{"compound": "Fr2OHCl", "space_group": "P2_1/m", "method": "ML-r2SCAN+rVV10 shifted to the HSE06 gap", "ideal solar cell efficiency for a 0.5 μm thick absorber with direct absorption only [%]": 0.0}
{"compound": "Fr3CsSc4Tl8Cl24", "space_group": "P4mm", "method": "ML-r2SCAN shifted to the HSE06 gap", "ideal solar cell efficiency for a 0.5 μm thick absorber with direct absorption only [%]": 0.0}
{"compound": "Rb2GeCl4", "space_group": "I4/mmm", "method": "ML-r2SCAN+rVV10 shifted to the HSE06 gap", "ideal solar cell efficiency for a 0.5 μm thick absorber with direct absorption only [%]": 21.4}
{"compound": "AgCu2HfSr2PI9", "space_group": "P2_1", "method": "ML-r2SCAN+rVV10 shifted to the HSE06 gap", "ideal solar cell efficiency for a 0.5 μm thick absorber with direct absorption only [%]": 20.8}
{"compound": "Ca3Nb4O12F2", "space_group": "R-3m", "method": "ML-r2SCAN shifted to the HSE06 gap", "ideal solar cell efficiency for a 0.5 μm thick absorber with direct absorption only [%]": 0.0}
{"compound": "Fr2PCl7", "space_group": "Fm-3m", "method": "ML-r2SCAN+rVV10 shifted to the HSE06 gap", "ideal solar cell efficiency for a 0.5 μm thick absorber with direct absorption only [%]": 12.5}
{"compound": "Sr5SeO4", "space_group": "Immm", "method": "ML-r2SCAN+rVV10 shifted to the HSE06 gap", "ideal solar cell efficiency for a 0.5 μm thick absorber with direct absorption only [%]": 0.4}
{"compound": "MgTi3O7", "space_group": "Pnma", "method": "ML-r2SCAN+U shifted to the HSE06 gap", "ideal solar cell efficiency for a 0.5 μm thick absorber with direct absorption only [%]": 0.0}
{"compound": "OsCu2TlBr8", "space_group": "P-1", "method": "ML-r2SCAN+rVV10 shifted to the HSE06 gap", "ideal solar cell efficiency for a 0.5 μm thick absorber with direct absorption only [%]": 26.9}
{"compound": "Si15H17F2NS2", "space_group": "P21", "method": "ML-r2SCAN+rVV10 shifted to the HSE06 gap", "ideal solar cell efficiency for a 0.5 μm thick absorber with direct absorption only [%]": 2.2}
{"compound": "Te2S5", "space_group": "C2/m", "method": "ML-r2SCAN+rVV10 shifted to the HSE06 gap", "ideal solar cell efficiency for a 0.5 μm thick absorber with direct absorption only [%]": 19.6}
{"compound": "KCrUO9N", "space_group": "R3", "method": "ML-r2SCAN shifted to the HSE06 gap", "ideal solar cell efficiency for a 0.5 μm thick absorber with direct absorption only [%]": 0.1}
{"compound": "MgCo3P4O14", "space_group": "P2_1/c", "method": "ML-r2SCAN+U shifted to the HSE06 gap", "ideal solar cell efficiency for a 0.5 μm thick absorber with direct absorption only [%]": 0.1}
{"compound": "YLa3Cs4O8", "space_group": "R-3m", "method": "ML-r2SCAN shifted to the HSE06 gap", "ideal solar cell efficiency for a 0.5 μm thick absorber with direct absorption only [%]": 0.1}
{"compound": "NaAc(CO3)2", "space_group": "Pmc21", "method": "ML-r2SCAN shifted to the HSE06 gap", "ideal solar cell efficiency for a 0.5 μm thick absorber with direct absorption only [%]": 0.0}
{"compound": "C17F18Bi2O", "space_group": "P21", "method": "ML-r2SCAN+rVV10 shifted to the HSE06 gap", "ideal solar cell efficiency for a 0.5 μm thick absorber with direct absorption only [%]": 0.3}
{"compound": "PtCa6Se8", "space_group": "Fm-3m", "method": "ML-r2SCAN+rVV10 shifted to the HSE06 gap", "ideal solar cell efficiency for a 0.5 μm thick absorber with direct absorption only [%]": 20.3}
{"compound": "K2PtI2Br4", "space_group": "I4/mmm", "method": "ML-r2SCAN+rVV10 shifted to the HSE06 gap", "ideal solar cell efficiency for a 0.5 μm thick absorber with direct absorption only [%]": 13.7}
{"compound": "C18H20SnSi4O8", "space_group": "P-1", "method": "ML-r2SCAN+rVV10 shifted to the HSE06 gap", "ideal solar cell efficiency for a 0.5 μm thick absorber with direct absorption only [%]": 0.0}
{"compound": "Ra2SSe2", "space_group": "I4/mmm", "method": "ML-r2SCAN+rVV10 shifted to the HSE06 gap", "ideal solar cell efficiency for a 0.5 μm thick absorber with direct absorption only [%]": 7.2}
{"compound": "TcRbO2F4", "space_group": "P-42_1m", "method": "ML-r2SCAN+rVV10 shifted to the HSE06 gap", "ideal solar cell efficiency for a 0.5 μm thick absorber with direct absorption only [%]": 0.0}
{"compound": "In4KBr5", "space_group": "I4/m", "method": "ML-r2SCAN+rVV10 shifted to the HSE06 gap", "ideal solar cell efficiency for a 0.5 μm thick absorber with direct absorption only [%]": 19.2}
{"compound": "Ca4LiSb3O12", "space_group": "Im-3m", "method": "ML-r2SCAN shifted to the HSE06 gap", "ideal solar cell efficiency for a 0.5 μm thick absorber with direct absorption only [%]": 0.0}
{"compound": "MoAlCl4", "space_group": "P1", "method": "ML-r2SCAN shifted to the HSE06 gap", "ideal solar cell efficiency for a 0.5 μm thick absorber with direct absorption only [%]": 1.0}
{"compound": "W12Sc11SbO48", "space_group": "P2/m", "method": "ML-r2SCAN+U shifted to the HSE06 gap", "ideal solar cell efficiency for a 0.5 μm thick absorber with direct absorption only [%]": 21.8}
{"compound": "U2Na2SiS8F2", "space_group": "I4_1/amd", "method": "ML-r2SCAN shifted to the HSE06 gap", "ideal solar cell efficiency for a 0.5 μm thick absorber with direct absorption only [%]": 19.8}
{"compound": "Ra2SbI4F4", "space_group": "P2_1/c", "method": "ML-r2SCAN shifted to the HSE06 gap", "ideal solar cell efficiency for a 0.5 μm thick absorber with direct absorption only [%]": 16.6}
{"compound": "OsI2Cl2", "space_group": "Cmmm", "method": "ML-r2SCAN+rVV10 shifted to the HSE06 gap", "ideal solar cell efficiency for a 0.5 μm thick absorber with direct absorption only [%]": 22.8}
{"compound": "Ti2Zn3La3SbO14", "space_group": "P321", "method": "ML-r2SCAN shifted to the HSE06 gap", "ideal solar cell efficiency for a 0.5 μm thick absorber with direct absorption only [%]": 0.0}
{"compound": "Y3SbO6", "space_group": "Pnnm", "method": "ML-r2SCAN+U shifted to the HSE06 gap", "ideal solar cell efficiency for a 0.5 μm thick absorber with direct absorption only [%]": 0.4}
{"compound": "Np3LiK2O12", "space_group": "R-3m", "method": "ML-r2SCAN shifted to the HSE06 gap", "ideal solar cell efficiency for a 0.5 μm thick absorber with direct absorption only [%]": 3.8}
{"compound": "RbPuSe2O8", "space_group": "P-1", "method": "ML-r2SCAN shifted to the HSE06 gap", "ideal solar cell efficiency for a 0.5 μm thick absorber with direct absorption only [%]": 0.5}